Calculated results with some random noise added

* NiSi in Pnma, zinc hopping via vacancies, orthorhombic, on Ni's site, paired with a vacancy of Ni: approximate r2SCAN hopping barrier for long-range diffusion (along [0 1 0]) 2.46 eV
* Al2O3 in C2/m, zinc migration by the interstitial mechanism, θ-phase, charge +2: approximate r2SCAN migration barrier (along [0 1 0]) 0.47 eV
* MgO, +3 state of mobile interstitial Cr, rock-salt, unpaired electrons: 3: approximate r2SCAN (remark: 1 of the search's elastic bands or relaxations gave no result, which could hide a lower path; In r2SCAN a form with the displaced host atom further from the guest, or the host further rearranged, lies up to 0.8 eV below the lowest compact form) hopping barrier for long-range diffusion (in all three dimensions) 1.77 eV
* CdTe in F-43m, Ca_Cd with a neighbouring V_Cd in charge state -2, zinc-blende: approximate HSE06 rate-limiting migration barrier (in all three dimensions) 0.84 eV
* HfSiO4, Pd_int^0, zircon-type: approximate HSE06 long-range migration barrier (along [0 0 1]) 0.43 eV
* HfO2 in P21/c, interstitial Ni atoms in the +2 charge state, monoclinic: approximate r2SCAN (remark: At the highest saddle the closed shell isn't the lowest electronic state; If the spin changes on the way, to 2 unpaired electrons, the barrier in r2SCAN could be as low as 3.27 eV; If the spin changes on the way, to 2 unpaired electrons, the barrier in HSE06 could be as low as 3.10 eV) diffusion barrier (within the (1 0 0) plane) 3.69 eV
* TiC, N on interstitial sites, rock-salt: approximate r2SCAN migration energy (in all three dimensions) 2.59 eV
* β-Si3N4, +1 state of mobile interstitial Ag: approximate r2SCAN rate-limiting migration barrier (along [0 0 1]) 0.27 eV
* SiC, substitutional N on the C sublattice diffusing with a C vacancy in charge state +2, 3C, unpaired electrons: 1: approximate HSE06 long-range migration barrier (in all three dimensions) 4.8 eV
* BN in F-43m, Co(i) with charge +1, zinc-blende, unpaired electrons: 2: approximate r2SCAN long-range migration barrier (in all three dimensions) 1.44 eV
* zinc-blende ZnS, interstitial Al, q = +1: approximate HSE06 activation energy for migration (in all three dimensions) 1.07 eV
* CaF2 in Fm-3m, boron migration by the interstitial mechanism, fluorite-type, charge +3: approximate HSE06 (remark: 1 of the search's elastic bands or relaxations gave no result, which could hide a lower path) migration barrier (in all three dimensions) 0.77 eV